According to ML-DFT (r2SCAN), Fe5YTe2 [I4/mcm] has a Drude plasma frequency of 2.61 eV.
According to ML-r2SCAN+rVV10 with HSE06 band edges, a film of YGe(001) on ZnGeAs2(110) (remark: this method failed a lab check) has a Schottky barrier to the conduction band of 0.59 eV.
At the ML-DFT (r2SCAN) level, a Mg2Be12In3PdRh(10-10) slab [P3m1] shows an electron work function of 4.15 eV.
According to ML-DFT (r2SCAN), the interface between largely disordered PbIr and HfSiO4, with 7 interfacial O atoms per nm² (remark: a learned potential made the glass; this method failed a lab check) has an eWF of 5.19 eV.
According to ML-r2SCAN on a learned potential's paths, migration of the O interstitial in PoO [P-62m] (path: the easiest) has a migration barrier of 0.63 eV.
According to ML-DFT (r2SCAN), Ba2Mg2Zn2B3As4N3 [P-1] has an E_form of -1.01 eV atom⁻¹.
According to ML-DFT (r2SCAN), NaTbP4O12 [Pmmn] has a low-frequency dielectric constant of 6.29.
According to ML-DFT (r2SCAN), the interface between crystalline Hf3ScN4 and HfO2, with 4.5 interfacial O atoms per nm² (remark: a learned potential made the glass) has a work of separation with slabs frozen at the interface geometry of 5.35 J m⁻².
At the ML-r2SCAN on a learned potential's paths level, S vacancy hopping in Ti4S [Cmcm] (path: the easiest) shows a migration barrier of 2.13 eV.
According to ML-hybrid DFT (HSE06), Ba3VW2O11 [P-1] has an electronic contribution to the dielectric constant of 3.99.
According to ML-r2SCAN+rVV10, Ge2Bi13Te4As3 [Imm2] has an E_form of -0.03 eV atom⁻¹.
At the ML model of a dielectric-dependent hybrid+SOC level, β-AlIn0.5Ga0.5O3/β-Al1.25In0.25Ga0.5O3 on β-In0.25Ga1.75O3(010) (remark: this method failed a lab check) shows a barrier height for electrons going from the first layer to the second layer of 0.64 eV.
At the ML-DFT (r2SCAN) level, PtSiAs [P2_1/c] shows a low-frequency dielectric constant of 28.0.
According to ML-DFT (r2SCAN), C14H22O4 [P2_1] (temp. 300 K) has a phonon thermal conductivity of the isotopically pure crystal of 1.48 W/(m K).
At the ML-DFT (r2SCAN) level, a V(Se) (q = 0) center in AgRhSe2 [P2_1/m] (in the selenium-rich limit) shows a formation energy E_f of 2.25 eV.
According to ML-r2SCAN+rVV10 with HSE06 band edges, monolayer SnSe2 on Au(111) (remark: this method failed a lab check) has a Schottky barrier to the conduction band of 0.04 eV.